Task: estimate the ML-r2SCAN+U result for Bi4 Cu1 Ni1 O8 (C2/m).
Answer: average electron effective mass 4 m_0

Q: What does ML-r2SCAN meta-GGA give for NaMn(SeO4)2 (Pnnm)?
A: The average electron effective mass is 5 m_0.

Q: What does ML-r2SCAN meta-GGA give for Au1 O4 Rb3 (Pmmn)?
A: The average electron effective mass is 3 m_0.

Task: estimate the ML-r2SCAN meta-GGA result for Ac3 F16 La1 Rb4 (P4/mmm).
Answer: average electron effective mass 1.0 m_0

Q: What does ML-r2SCAN+rVV10 give for Ca6 Mg4 S5 Se5 (Ama2)?
A: The average electron effective mass is 0.5 m_0.

Task: estimate the ML-r2SCAN+rVV10 result for C₂₀H₁₂B₂Br₂ (P2₁/c).
Answer: average electron effective mass 4 m_0

Task: estimate the ML-r2SCAN meta-GGA result for Ge1 Mo5 O15 Sn1 (Pbca).
Answer: average electron effective mass 4 m_0

Q: What does ML-r2SCAN+rVV10 give for B5H8S2 (P21/c)?
A: The average electron effective mass is 2.6 m_0.